Values estimated by a neural network (not simulated directly).

formula  method  interface dipole [eV]
YbIn (100) (Pm-3m) on a BiOCl (001) (P4/nmm) substrate  ML-r2SCAN+rVV10  -1.52